Estimates for ideal, clean interfaces

compound	theory	remark	work of separation [J/m²]
P4/mmm TiAl(001) on R-3m NaYS2(0001)	ML-predicted r2SCAN+rVV10	this method failed a lab check: work of separation	0.28
Pnnm Ti₂Se (010)/P-3m1 La₂O₂S (0001) interface	ML-predicted r2SCAN+rVV10	this method failed a lab check: work of separation	1.53
Immm K₂PtS₂ (001)/I4/mmm Ba₂HfS₄ (001) interface	ML-predicted r2SCAN+rVV10	-	0.36
P63/mmc RhTe(10-10) on Pnma CaZrO3(001)	ML-predicted r2SCAN+rVV10	this method failed a lab check: work of separation	0.56
Fd-3m CoAl2O4(110) on Fd-3m Ge(110)	ML-predicted r2SCAN+rVV10	-	1.43
P6₃/mmc Os (10-10)/I4₁md NbAs (001) interface	ML-predicted r2SCAN+rVV10	-	5.41
Fm-3m Pd (111)/Pm-3m Ca₃SnO (100) interface	ML-predicted r2SCAN+rVV10	this method failed a lab check: work of separation	1.79
P2/c GdTaO₄ (001)/Fm-3m K₂Se (110) interface	ML-predicted r2SCAN+rVV10	-	0.73